A fitted model's guesses:

[ML-r²SCAN] CaLa2RhO6 (space group #14): low-frequency dielectric constant = 22.5
[ML-r²SCAN] TlSSiN (space group Pbcm): low-frequency dielectric constant = 23.1
[ML-r²SCAN] Ca2RhSbO6 (space group #14): low-frequency dielectric constant = 14.8
[ML-r²SCAN and r²SCAN+rVV10] SbC10N2H8Br2 (space group #33): low-frequency dielectric constant = 5.78
[ML-r²SCAN] Ag4HgSi2S7 (space group #39): low-frequency dielectric constant = 11.9
[ML-r²SCAN+U and HSE06] Zn2Y (BaZnFe6O11): low-frequency dielectric constant = 20.5
[ML-r²SCANh] CaAgAs (space group #57): low-frequency dielectric constant = 21.8
[ML-r²SCAN+U+rVV10 and HSE06] Fr3CoCl5 (space group #12): low-frequency dielectric constant = 6.05